| Formula | Symmetry | System | Theory | 100 × κ$_C$/(κ$_P$ + κ$_C$) |
|---|---|---|---|---|
| Si$_3$Se$_2$S$_4$ | Ibam, orthorhombic | evaluated at temperature T = 300 K | ML-r2SCAN+rVV10 | 4.7 |
| Al$_2$As$_3$P$_3$O$_{18}$ | I4/mmm, tetragonal | evaluated at temperature T = 300 K | ML-r²SCAN | 14.1 |
| TlSrGaH$_6$ (thallium strontium gallium hydride) | P2$_1$2$_1$2$_1$, orthorhombic | evaluated at temperature T = 300 K | ML-r2SCAN+U | 28.6 |
| Sr$_3$LaP$_3$ (strontium lanthanum phosphide) | Pnma, orthorhombic | evaluated at temperature T = 300 K | ML-r2SCAN+rVV10 | 11.1 |
| PbMg$_3$(CO$_3$)$_4$ | R32, rhombohedral | evaluated at temperature T = 300 K | ML-r²SCAN | 13.9 |
| barium diselenide | I4/mcm, tetragonal | evaluated at temperature T = 300 K | ML-r2SCAN+rVV10 | 4.9 |
| AlCoF6 | #2 | absolute temperature 300 K | ML-r2SCAN+U | 4.7 |
| C20H20Br4O8 | P-1 | at 300 K | ML-r²SCAN | 15.2 |